Machine-learning estimates, not calculations

{"compound": "cubic HfRu(110)/cubic CoGa(110) junction", "method": "ML-r²SCAN+rVV10", "work of separation [J/m²]": 4.07}
{"compound": "orthorhombic TiSi(110)/orthorhombic Ca2Ge(001) junction", "method": "ML-r²SCAN+rVV10", "remark": "this method failed a lab check: work of separation", "work of separation [J/m²]": 1.86}